# Learned estimates of DFT results for materials that may not exist (not first-principles results)

formula	symmetry	system	theory	remark	result
Na3 Os2 Sb5	P-1, No. 2	(010) facet	ML-DFT-r2SCAN	-	surface energy per unit area 0.5 J m-2
Ba2 O6 Sb1 Sc1	R3, No. 146	-	ML-r2SCANh	-	static k value 19
Co1 Nb4 O32 Sr23	Cm, No. 8	-	ML-DFT-HSE06	-	estimated electronic band gap 1.3 eV
amorphous Si54N18H19C9 at 2.765 g/cm³	-	-	ML-DFT-r2SCAN	a learned potential made the glass	εs 14
Ba5 Ge2 N6	C2/c, No. 15	point defect Hf(Ge)	an ML model of the study of a defect (r2SCAN, against HSE06's band edges)	further charges may be stable	E_f(defect) at EF = (EV + EC)/2 for the most favorable chemical potentials 0.4 eV
InxAl1−xAs (x = 0.75)/Cd0.4375Hg0.5625S0.4375Se0.125Te0.4375, strained to InP (001)	-	-	ML-HSE06+SOC	this method failed a lab check	valence-band edge of In0.75Al0.25As above that of Cd0.4375Hg0.5625S0.4375Se0.125Te0.4375 -0.1 eV
In2 Nb12 O33 Ti1	Cmmm, No. 65	vanadium dopant on an In site	ML-r2SCAN with HSE06 band edges	further charges may be stable	acceptor ionization energy (0/-) 2.0 eV
single-layer ZrNCl supported on Cd(0001)	-	-	ML-r2SCAN+rVV10 with HSE06 band edges	this method failed a lab check	Schottky barrier Φn 0.1 eV
amorphous Ga26As20Se54	-	-	ML-r2SCAN+D3	a learned potential made the glass	ΔEf -0.4 eV/atom
Ge3 Hf2 Sc9 Zr1	Pca2_1, No. 29	(012) facet	ML-DFT-r2SCAN	-	surface energy per unit area 1.5 J m-2
GeO2-MgO-Y2O3-Sc2O3 glass (molar ratio 81.1:10.8:4.9:3.2)	-	-	an ML model of a learned potential	-	specific mass 3.7 g/cm^3
Cs2Sr2Te3	R-3m	-	ML-DD-RSH-CAM with spin-orbit coupling	-	estimated electronic band gap 3.3 eV
Al2 Cu4 Pa1	I4/mmm, No. 139	(103) facet	ML-DFT-r2SCAN	-	work function φ 3.9 eV
antiperovskite Ti3AlN(110) on cubic ZrOS(110)	-	-	ML-r2SCAN+rVV10 with HSE06 band edges	this method failed a lab check	Schottky barrier Φn 0.7 eV
Mg2HgTe3	P61	(11-20) surface	ML-DFT-PBEsol	-	surface energy per unit area 0.3 J m-2
monoclinic Ga4GeO8(20-1)/SiO2(110) (I-42d)	-	-	ML-r2SCAN+rVV10 with HSE06 band edges	-	valence-band edge of Ga4GeO8 above that of SiO2 0.8 eV